| crystal | space group | theory | permittivity at 633 nm (ε2) |
|---|---|---|---|
| tetragonal Dy5Bi4Te | I4/m, no. 87 | ML-r2SCAN+rVV10 | 12.0 |
| BaNiRh4Se8 | F-43m | ML-r²SCAN | 14.3 |
| tetragonal Sc2VAl | P4/mmm, no. 123 | ML-r²SCAN | 19.3 |
| monoclinic Ni5Cu2Au5 | C2/m, no. 12 | ML-r²SCAN | 18.3 |